Estimates for ideal, clean interfaces

Compound, Theory, Remark, Work of separation (WoS) [J m⁻²]
tetragonal Mn3Ga (001)/α-B6O (01-12) interface, estimated r2SCAN+rVV10, this method failed a lab check: work of separation, 3.5
bcc Na (100)/trigonal La2O2Se (0001) interface, estimated r2SCAN+rVV10, this method failed a lab check: work of separation, 0.3
cubic RbAu (110)/cubic SnTe (110) interface, estimated r2SCAN+rVV10, -, 0.6
P63/mmc NbSe2(0001) on P4/mmm NbIr(100), estimated r2SCAN+rVV10, -, 2.8
hexagonal CdS (0001)B/4H-CdBr2 (0001) [4H polytype] interface, estimated r2SCAN+rVV10, -, 0.3
Pm-3m PrCd(100) on I41/amd WB(112), estimated r2SCAN+rVV10, -, 3.1
rutile RuO2 (110)/cubic BaF2 (110) interface, estimated r2SCAN+rVV10, this method failed a lab check: work of separation, 0.8
Cmc21 WP2(010) on Fm-3m Rh(110), estimated r2SCAN+rVV10, -, 4